Estimates from a network trained on simulations for real and hypothetical materials.

an ML model of a learned potential run on amorphous Ge14As6Te80 finished: density ρ = 5.45 g/cm³
ML-r²SCAN run on Ba₂Na₂LiAl₃₂AgTe₂ (R3̄m, No. 166) finished: ΔEf = -0.14 eV atom⁻¹
ML-r²SCAN run on InAs (100) covered by Zr₂Co finished: interfacial energy = -0.57 J m⁻²
ML-r²SCAN run on DyZrPd₆ (Fm3̄m, No. 225), (1 0 0) facet finished: workfunction = 4.25 eV
ML-r²SCAN run on KSrVF₆ (P3̄1c, No. 163), (101̄0) facet finished: ionisation energy = 3.79 eV
ML-r²SCAN+rVV10 run on ScGaSi (P212121) finished: estimated electronic band gap = 0.00 eV
ML-r²SCAN+rVV10 run on Cr(110) on IrSi(011) (MnP structure) (remark: this method failed a lab check) finished: work of separation W_sep = 4.07 J m⁻²
ML-r²SCAN+rVV10 run on LiNdTe2 (R-3m) (remark: without LO-TO splitting) finished: highest Γ-point phonon frequency = 213 cm⁻¹
ML-r²SCAN+rVV10 run on 1L-phosphorene contacted by Ir (111) finished: Wad (unrelaxed) = 3.42 J m⁻²
ML-r²SCAN+rVV10 with HSE06 band edges run on TiAl (101)/NaTaO₃ (001) (orthorhombic perovskite structure) finished: n-type barrier height = -0.04 eV
ML-r²SCAN run on Y₂Zn₁₇ (R3̄m, No. 166) finished: electrical resistivity at 300 K = 15.6 μΩ·cm
an ML model of a learned potential run on non-crystalline silicon bismuth oxynitride (Bi/(Si+Bi) = 0.07, N/(N+O) = 0.37) finished: density ρ = 2.94 g/cm³
ML-r²SCAN run on NbWNi₆ (Pmm2, No. 25) finished: ωp = 3.36 eV
ML-r²SCAN run on a-SiO₂/a-HfO₂ (oxide layer: 50% Mg + 50% Y, 3.6×10¹⁴ cations/cm²) (remark: a learned potential made the glass; this method failed a lab check; the HfO2 is largely crystalline) finished: threshold-voltage change (ΔVTH) = -0.371 V
ML-DD-RSH-CAM run on Cu₂Ti₂O₅ (P1̄, No. 2), Cu_O (remark: further charges may be stable) finished: (+/0) donor level above the valence band = 1.87 eV
ML-r²SCAN+rVV10 run on 1L-h-BN contacted by CoSi₂ (111) finished: Wad (unrelaxed) = 0.29 J m⁻²
ML-r²SCAN run on Mn₂O (P3̄m1, No. 164), (011̄2) facet finished: E_surf = 1.00 J m⁻²
ML-r²SCAN+rVV10 run on Cu (001)/Ta₂C (011̄2) (anti-CdI2 structure) (remark: this method failed a lab check) finished: work of separation W_sep = 3.53 J m⁻²
ML-r²SCAN+rVV10 with HSE06 band edges run on film of PdCu₃ (100) on InN (0001)A, fit 2 (remark: this method failed a lab check) finished: n-type barrier height = -0.39 eV
ML-r²SCAN run on Cs6Zr6HCl18 (P1), neutral Cs vacancy, Cs-rich finished: E_f = 2.69 eV
ML-HSE06 + spin-orbit coupling run on GaAsSb (31.25% Sb)/InGaSb (43.75% In) heterojunction grown on In₀.₅Ga₀.₅Sb(001) (remark: this method failed a lab check) finished: valence-band offset (first layer minus the second layer) = 0.07 eV
ML-r²SCAN run on Sc₂W₃C₆ (P6₃/mcm, No. 193) finished: ΔEf = -0.24 eV atom⁻¹
ML-r²SCAN run on CsRbOsF₆ (P2/c, No. 13) finished: static dielectric constant κ = 6.04
ML-HSE06 + spin-orbit coupling run on Si0.03125Ge0.96875/Si0.65625Ge0.28125Sn0.0625 on Si0.75Ge0.25(001) (remark: this method failed a lab check) finished: valence-band offset (first layer minus the second layer) = 0.50 eV
ML-r²SCAN+rVV10 with HSE06 band edges run on Pm-3m FeNi3(100) on P213 RuGe(100) (remark: this method failed a lab check) finished: n-type barrier height = 0.32 eV
ML-r²SCAN+rVV10 run on amorphous La62Ca38 oxide (remark: a learned potential made the glass) finished: Young's modulus = 70 GPa
ML-r²SCAN+rVV10 run on TiNbS₄ (P2/m, No. 10) finished: ΔEf = -1.36 eV atom⁻¹
ML-r²SCAN+rVV10 run on Ga₂CoTe₄Pd (P1, No. 1), (2̄ 1 1) facet finished: E_surf = 0.57 J m⁻²
ML-r²SCAN run on In2SnS (P3m1) finished: ΔEf = -0.27 eV atom⁻¹
ML-r²SCAN+rVV10 with HSE06 band edges run on Nb (110)/ZnAl₂O₄ (001) (spinel structure) finished: n-type barrier height = 1.87 eV
ML-r²SCAN run on Sr₂HfNbO₆ (P4/mmm, No. 123) finished: K0 = 182 GPa
ML-r²SCAN run on Sc₂Zn₂₁Cu₂₄Ni₁₄Pt₃ (Fmmm, No. 69) finished: estimated electronic band gap = 0.00 eV